Rough figures, taken from calculations and perturbed at random.

What does approximate HSE06 hybrid DFT give for the metastable (+6/+7) charge transition level above the VBM of the C-Cu pair (C_O–Cu_i) in m-HfO2 (remark: C_O–Cu_i(+7) may not be converged; a level of C_O–Cu_i may be missing)? 2.93 eV.
Using approximate PBE0, we find that the metastable (-4/-3) charge transition level above the VBM for the Al-W pair (Al_Hf–W_Hf) in monoclinic ZrHfO4 (Pc, #7, ordered mixed crystal) (remark: some electrons of Al_Hf–W_Hf(-4) may be the host's own; Al_Hf–W_Hf(-4) may not be converged) is 6.10 eV.
The E(d = 3.56 Å) − E(nearest pair) for q = +3 (lowest found) for the Ge-vacancy pair (Ge_Al–V_O) in α-Al2O3 (remark: Ge_Al–v_O can rearrange into a lower defect), according to approximate r2SCAN meta-GGA, is -0.2 eV.
The approximate r²SCAN+rVV10 with HSE06 band edges value of the conduction band discontinuity ΔEc (positive if higher in Al5C3N) for P63/mmc Al5C3N(0001) on Cmc21 BaZnF4(010) is 0.9 eV.
Evaluating the conduction band discontinuity ΔEc (positive if higher in Si) for the Si0.875Ge0.03125Sn0.09375–Si heterointerface, (110) orientation, at the in-plane lattice constant of Si with approximate HSE06 + SOC gives about 0.15 eV.
In the case of As diffusing interstitially in cubic ZnSe (F-43m, #216, zinc-blende, 1+ charge state), the 3D migration barrier from approximate r2SCAN meta-GGA is about 0.67 eV.
For the E(d = 2.95 Å) − E(nearest pair) for q = +1 (lowest found) of the P-Si pair (P_C–Si_C) in diamond (C), approximate r2SCAN meta-GGA yields -1.80 eV.
According to approximate HSE06 hybrid DFT, the 3D migration barrier for Ag diffusing interstitially in cubic BAs (F-43m, #216, zinc-blende, 1+ charge state) equals about 1.14 eV.
